Estimates from a network trained on simulations for real and hypothetical materials (not first-principles results).

With ML-HSE06+SOC, we obtain for a cadmium sulfide/In₀.₂₅Al₀.₆₂₅Ga₀.₁₂₅As heterostructure, coherently strained to (001)-oriented GaAs (remark: this method failed a lab check) a hole barrier from the first layer into the second of -1.2 eV.
With ML-HSEsol, we obtain for GaYAs2 in P-4m2 an estimated band gap of 0.1 eV.
With ML-r2SCAN meta-GGA, we obtain for K₆Ca₃PdPt₂O₆ in No. 1 an electronic permittivity by r2SCAN of 4.7.
Calculations on Rh₂MoO₆ in No. 162 with ML-r2SCAN meta-GGA yield a shear modulus of 120 GPa.
Calculations on MgInGe in Pnma with ML-r2SCAN meta-GGA yield a shear modulus of 14 GPa.
Calculations on substitutional Al on the Mg site (AlMg) in Mg₂Si in No. 225 (in the growth limit that most favours this defect) with ML-r2SCAN with HSE06 band edges (remark: further charges may be stable) yield a formation energy with Fermi level in mid gap of 0.1 eV.
Calculations on amorphous Si₄₉Se₄₄S₇ with ML-r2SCAN+rVV10 (remark: a learned potential made the glass) yield a density of 3.1 g/cm³.
With ML-r2SCAN meta-GGA, we obtain for HfZnRu2 in I4/mmm a phonon-limited resistivity at 300 K of 21 μΩ cm.
Calculations on BaCaGa₂Ge₂N₆ in No. 7 with ML-HSE06 hybrid DFT yield an estimated band gap of 3.6 eV.
With ML-r2SCAN meta-GGA, we obtain for amorphous Si71B15C10N4 at 2.080 g/cm³ (remark: a learned potential made the glass) a static dielectric constant of 17.
Calculations on C on Hg's site in MgHgSn2P4 in I-4 with ML-HSE06 hybrid DFT (remark: further charges may be stable) yield a transition level above valence band (0/-1) of 1.4 eV.
Calculations on Be and Ba on each other's sites in BaSrBe4P4O16 in P-3m1 (charge: 0) with ML-r2SCAN meta-GGA yield an energy to exchange two nearby atoms of 6.0 eV.